Machine-learning estimates, not calculations

1. wurtzite GaN, Mo_Ga-Ni_i complex: surrogate HSE06 (remark: shallow levels aren't counted) +1/0 ionization level above the VBM 2.33 eV
2. theta-Al2O3 (space group C2/m), Al on O's site next to Ge on Al's site: ML-predicted HSE06 (remark: shallow levels aren't counted) transition level above valence band (+2/0) 3.48 eV
3. Hf0.5Zr0.5O2 in hafnia's polar orthorhombic form, with Hf and Zr in alternate (001) planes, complex of Zn on the Hf site and a H atom at an interstitial site: ML-predicted HSE06 (remark: shallow levels aren't counted) ε(-1/-3) referenced to the valence band edge 4.46 eV
4. TiSi2 (space group Fddd), Mo migration by the vacancy mechanism, C54, on Si's site, paired with a vacancy of Si: ML-estimated r2SCAN rate-limiting migration barrier 1.91 eV
5. GeO2, Ga interstitial with charge +1, rutile: surrogate r2SCAN migration barrier 0.66 eV
6. Si2N2O (space group Cmc21), Ta on Si's site next to interstitial Fe: ML-predicted HSE06 (remark: shallow levels aren't counted) -2/-3 charge-state transition energy above the VBM 6.46 eV
7. m-HfO2, K at a Hf site next to Mg on the Hf site: ML-predicted HSE06 binding energy, neutral complex from neutral partners 1.7 eV
8. h-BN (space group P63/mmc), substitutional Ba on the B sublattice next to an extra, interstitial H atom: estimated HSE06 binding energy of the +1 complex 2.47 eV
9. rutile TiO2, F_i defect adjacent to the Be_Ti substitutional defect: surrogate HSE06 binding energy with the Fermi level at mid-gap 0.16 eV
10. In2O3, +1 state of the N interstitial, bixbyite: surrogate HSE06 migration barrier 2.01 eV
11. zinc-blende InP, single Li atom replacing In directly beside the Cl_P substitutional defect: ML-HSE06 binding energy (attraction positive) for Cl_P(+2) + Li_In(-2) → Cl_P–Li_In(0) 1.91 eV
12. monoclinic ZrO2 (space group P21/c), Nb_Zr-Sn_Zr complex: ML-HSE06 binding energy (attraction positive) for Nb_Zr(+1) + Sn_Zr(0) → Nb_Zr–Sn_Zr(+1) 0.12 eV